crystal & symmetry & system & functional & remark & result \\
\hline
Pd(111) on BaSO4(100) (baryte structure) & - & - & ML-r2SCAN+rVV10 & this method failed a lab check & reversible work per unit area to separate the interface into two free surfaces 0.58 J m⁻² \\
Ca10Ga2GeP8 & P-1 & - & ML-r2SCAN+rVV10 & - & average linear thermal expansivity at T = 300 K 12.6 10⁻⁶/K \\
orthorhombic Ir2Si(010) on a cubic C(111) substrate & - & - & ML-r2SCAN+rVV10 & this method failed a lab check & work per unit area to separate the interface into two free surfaces 5.57 J m⁻² \\
film of Mg3Ti on a-HfO2, interfacial oxygen 7 nm⁻² & - & - & ML-DFT (r2SCAN) & a learned potential made the glass; this method failed a lab check & effective work function 3.36 eV \\
Mg2Hf3 intermetallic & P-3m1 & - & ML-DFT (r2SCAN) & - & predicted band gap Eg 0.00 eV \\
ScMnAs & P-62m & - & ML-DFT (r2SCAN) & - & ΔEf -0.96 eV atom⁻¹ \\
sodium protactinium sulfide (Na5PaS5) & C2/m & S_Pa defect & ML-hybrid DFT (HSE06) & further charges may be stable & (0/-) level relative to the valence band maximum 1.67 eV \\
interface of InAs1−xPx (x = 0.25) with In0.6875Al0.3125As0.125P0.875, pseudomorphic on AlSb(110) & - & - & ML-HSE06 + SOC & this method failed a lab check & band offset CBM(second layer) − CBM(first layer) 0.43 eV \\
CuP4O5 & Pnnm & (051) facet & ML-r2SCAN+U & - & valence band maximum below the vacuum level 5.73 eV \\
lithium lutetium yttrium nitride (Li2Lu2Y4N7) & R-3m & - & ML-DFT (r2SCAN) & - & predicted band gap Eg 0.00 eV \\
Rh3W & P21/m & (001) surface & ML-DFT (r2SCAN) & - & energy of hydrogen adsorption with the regularized-restored SCAN (r²SCAN) functional -0.64 eV \\
Pnna BiTaO4(010) on P42/mnm TiO2(101) & - & - & ML-r2SCAN+rVV10 with HSE06 band edges & - & band offset VBM(film) − VBM(substrate) 0.61 eV \\
magnesium aluminum tin oxide (MgAl2Sn2O8) & P-3 & Mg hopping between interstitial positions, ion charge: 2, path: the easiest & ML-HSE06 on a learned potential's paths & - & diffusion energy barrier 1.72 eV \\
Sc4AlCu intermetallic & P4/mmm & - & ML-DFT (r2SCAN) & - & plasma frequency 2.84 eV \\
Ta2Nb intermetallic & R-3m & - & ML-DFT (r2SCAN) & - & predicted band gap Eg 0.00 eV \\
Sr4Sb2Te & I-42d & (103) surface, from the bulk band edges & ML-r2SCAN+rVV10 & - & valence band maximum below the vacuum level 3.43 eV \\
K4In2Si8O21 & Ama2 & - & ML-hybrid DFT (HSE06) & - & electronic part of the relative permittivity (εel) 2.48 \\
La2ZnSn2O8 & P-4m2 & - & ML-DFT (r2SCAN) & - & total (electronic + ionic) dielectric constant 14.8 \\
iron scandium oxide (FeScO3) & Ibca & (110) facet & ML-DFT (r2SCAN) & - & valence band maximum below the vacuum level 5.31 eV \\
K4SnO4 & P-1 & Cl on O's site & ML-r2SCAN with HSE06 band edges & further charges may be stable & (+/0) level relative to the valence band maximum 3.11 eV \\
SiC & P63mc & P_Si defect & an ML model of the study of a defect (r2SCAN, against HSE06's band edges, with one trapped carrier's self-interaction removed) & further charges may be stable & formation energy of the defect with the Fermi level at mid-gap, under growth conditions that favour it 0.05 eV \\
Mg13Ag3 intermetallic & P-6m2 & - & ML-DFT (r2SCAN) & - & predicted band gap Eg 0.00 eV \\
film of largely disordered TiZn on a-HfO2, interfacial oxygen 7 nm⁻² & - & - & ML-DFT (r2SCAN) & a learned potential made the glass; this method failed a lab check & effective work function 3.91 eV \\
C18H16N2S2 & P212121 & (101) facet & ML-DFT (r2SCAN) & - & valence band maximum below the vacuum level 5.33 eV \\